Compound & Space group & Case & Functional & Remark & Result \\
\hline
amorphous Se-Ge-Te (28 at.% Ge and 5 at.% Te, balance Se) & - & - & ML-r²SCAN & a learned potential made the glass & static dielectric constant 8.3 \\
Mg$_{16}$OPo$_{8}$S$_{7}$ & I$\bar{4}$, no. 82 & - & ML-HSEsol & - & formation energy -1.11 eV per atom \\
amorphous IGZO (In:Ga:Zn = 75:18:7) & - & - & ML-r2SCAN+rVV10 & a learned potential made the glass & density 6.57 g/cm³ \\
LaYW$_{2}$Cl$_{2}$O$_{8}$ & Imma, no. 74 & at a temperature of 300 K & ML-r²SCAN & - & isotopically pure lattice thermal conductivity 1.64 W/(m K) \\
amorphous Te-S-Ge-Se (26 at.% S, 24 at.% Ge and 16 at.% Se, balance Te) & - & - & ML-r2SCAN+rVV10 & a learned potential made the glass & formation energy -0.11 eV/atom \\
ZnHf$_{3}$N & Cmcm, no. 63 & - & ML-r²SCAN & - & shear modulus 100 GPa \\
K$_{2}$Cr$_{3}$Se$_{4}$ & Cm, no. 8 & - & ML-r²SCAN & - & shear modulus 13.3 GPa \\
GaAs/Al0.375Ga0.625P on In0.125Al0.875P(001) & - & - & ML-HSE06 + SOC & this method failed a lab check & hole barrier from the first layer into the second 0.81 eV \\